1. trigonal MgBe2O4 (P-3m1): ML-r²SCAN+U average linear thermal expansion coefficient at room temperature 6 10⁻⁶/K
2. triclinic ordered GeTe0.875S0.125 (P-1), neutral vacant Te site, Te-rich: ML-r²SCAN+rVV10 defect formation enthalpy ΔH_f 1.9 eV
3. hexagonal Rb2GeF6 (P6_3mc): ML-DFT-r2SCAN high-frequency dielectric constant 2.0
4. orthorhombic Ni2Si(001) grown on monoclinic Y2SiO5(11-1): ML-r²SCAN+rVV10 (remark: this method failed a lab check) W_sep 1.5 J/m²
5. monoclinic VLa3(PO4)4 (Pm): ML-r²SCAN+U predicted band gap 1.8 eV
6. PdRu (P213), Ru migration by the interstitial mechanism, path: the easiest: ML-r²SCAN on a learned potential's paths activation barrier for hopping 0.5 eV
7. Cu contact to CdS(10-10): ML-DFT-r2SCAN areal energy density of the interface 1.0 J/m²
8. tetragonal Bi2OS2(001)/cubic AlSb(100) interface, fit 2: ML-r²SCAN+rVV10 with HSE06 band edges valence band discontinuity ΔE_v (positive if higher in the film) -1.1 eV
9. tetragonal BP3H6Pd18Ru3 (P4mm): ML-DFT-r2SCAN intrinsic resistivity at 300 K 26 uOhm cm
10. tetragonal Ti6InSb3Pd5S19 (P4/mmm), S hopping between interstitial positions, path: the easiest: ML-r²SCAN on a learned potential's paths activation barrier for hopping 0.7 eV
11. cubic CoSi2(111) grown on orthorhombic Zr3AlN(001): ML-r²SCAN+rVV10 (remark: this method failed a lab check) W_sep 3.3 J/m²
12. tetragonal Fr4HfS4 (I-42m), (110) facet: ML-r²SCAN+rVV10 E_surf 0.3 J/m²
13. monoclinic MgSPH6Cl3 (Pm): ML-r²SCAN+rVV10 electron effective mass 0.7 m₀
14. monoclinic C5H7NO5S (P2_1/c), (110) facet, from the bulk band edges: ML-DFT-HSE06 valence band maximum below the vacuum level 7.3 eV
15. amorphous SiO2/HfO2 with a mixed-oxide dipole layer (75% Na, 25% Ag): ML-DFT-r2SCAN (remark: a learned potential made the glass; this method failed a lab check; the HfO2 is largely crystalline) threshold voltage shift -1.54 V
16. SrHfxTi1−xO3 (x = 0.5)/K0.5Na0.5Ta0.5Nb0.5O3 interface, pseudomorphic on Ba0.5Pb0.5TiO3(001): an ML model of a dielectric-dependent hybrid+SOC (remark: this method failed a lab check) valence band discontinuity ΔE_v (positive if higher in the first layer) -0.2 eV